{"formula": "BaMnN₆H₁₈Cl₄O₈", "sg": "R-3", "xc": "ML-r²SCAN+U+rVV10", "hole eff. mass (ab plane) [m₀]": 21.4}
{"formula": "InRhAl₂", "sg": "P4/mmm", "xc": "ML-DFT (r2SCAN)", "vl [km s⁻¹]": 4.88}